In$_{3}$Fe$_{5}$Ni$_{5}$Ge$_{2}$B$_{3}$ [I$\bar{4}$m2, No. 119], (001) face / ML-r²SCAN / work function φ: 4.22 eV
Ti-Ta-Nb compound Ti$_{8}$TaNb$_{2}$ [C2/m, No. 12], (010) face / ML-r²SCAN / work function φ: 4.37 eV